Estimated by a model fitted to DFT

crystal	functional	remark	result
orthorhombic YScO3 (001) with a cubic YPd3 (110) overlayer	ML-estimated r²SCAN+rVV10	this method failed a lab check: work of separation	work of separation (WoS) 2.05 J/m^2
Ni (001)–X1 oxyorthosilicate-structured La2SiO5 (−101) interface	ML-estimated r²SCAN+rVV10	this method failed a lab check: a work of adhesion's change between two substrates	interfacial cleavage energy 1.46 J/m^2
orthorhombic GdScO3 (001) with an orthorhombic Cs2S (001) overlayer	ML-estimated r²SCAN+rVV10	-	work of separation (WoS) 0.36 J/m^2
hexagonal MoSe2 (0001) with a tetragonal BiOI (001) overlayer	ML-estimated r²SCAN+rVV10	-	work of separation (WoS) 0.27 J/m^2
orthorhombic CrB (010) with a tetragonal Zr3Te (110) overlayer	ML-estimated r²SCAN+rVV10	-	work of separation (WoS) 4.82 J/m^2
cubic Al (100) with a cubic MgPd (100) overlayer	ML-estimated r²SCAN+rVV10	-	work of separation (WoS) 3.52 J/m^2
Ru(0001) on Zr-ended SrZrO3(101) (orthorhombic perovskite structure)	ML-estimated r²SCAN+rVV10	this method failed a lab check: a work of adhesion's change between two substrates	interfacial cleavage energy 1.61 J/m^2
Fm-3m Cu(111) on I4/mmm SnF4(001)	ML-estimated r²SCAN+rVV10	this method failed a lab check: work of separation	work of separation (WoS) 0.51 J/m^2
cubic ZrW2 (111) with a cubic Al (100) overlayer	ML-estimated r²SCAN+rVV10	-	work of separation (WoS) 4.74 J/m^2
P4132 Mo3Al2C(100) on P21/c Pt5Se4(001)	ML-estimated r²SCAN+rVV10	-	work of separation (WoS) 2.41 J/m^2
cubic V3Sn (100) with a cubic ZrN (100) overlayer	ML-estimated r²SCAN+rVV10	-	work of separation (WoS) 3 J/m^2
Im-3m Nb(110) on P63/mmc Ti(0001)	ML-estimated r²SCAN+rVV10	-	work of separation (WoS) 4.41 J/m^2